Neural-network predictions for possibly hypothetical materials (not first-principles results).

compound & symmetry & system & functional & remark & defect formation energy at the valence band maximum (q = +1) [eV] \\
\hline
Ag2GeHgS4 & Pc & thorium replacing mercury, growth conditions most conducive to defect formation & ML-r2SCAN with HSE06 band edges & further charges may be stable & 0.86 \\
Ag2AsSe3 & P21/c & silver-on-selenium antisite, growth conditions most conducive to defect formation & ML-r2SCAN+rVV10 with HSE06 band edges & further charges may be stable & 0.43 \\
Sr2P2S6 & P21/c & F on S's site, in the growth that favours it most & ML-r2SCAN with HSE06 band edges & further charges may be stable & -0.44 \\
CdSe2Zn & Cm & indium replacing cadmium, growth conditions most conducive to defect formation & ML-r2SCAN+rVV10 with HSE06 band edges & further charges may be stable & -1.21 \\
Cs2LiAl3F12 & R-3m & Mg on Al's site, in the growth that favours it most & ML-r2SCAN with HSE06 band edges & further charges may be stable & 0.73 \\
moskvinite KNa2O15Si6Y & - & phosphorus replacing silicon, growth conditions most conducive to defect formation & ML-r2SCAN with HSE06 band edges & further charges may be stable & -2.98 \\
BaSnF6 & R-3 & F vacancy, in the growth that favours it most & ML-r2SCAN with HSE06 band edges & further charges may be stable & -3.76 \\
SbAs2 & I4122 & Se on As's site, in the growth that favours it most & ML-r2SCAN with HSE06 band edges & further charges may be stable & 0.41 \\
Mg6OSe4Te & Pmn21 & selenium self-interstitial, growth conditions most conducive to defect formation & ML-r2SCAN+rVV10 with HSE06 band edges & further charges may be stable & 1.42 \\
Ge3Hg4Mg2P12Si3 & P-3m1 & arsenic replacing germanium, growth conditions most conducive to defect formation & ML-r2SCAN with HSE06 band edges & further charges may be stable & 0.39 \\
Al4HfO8 & C2/m & niobium replacing hafnium, growth conditions most conducive to defect formation & ML-r2SCAN with HSE06 band edges & further charges may be stable & -2.37 \\
GaNbO6Sr2 & P21/c & gallium-on-strontium antisite, growth conditions most conducive to defect formation & ML-r2SCAN with HSE06 band edges & further charges may be stable & -0.50 \\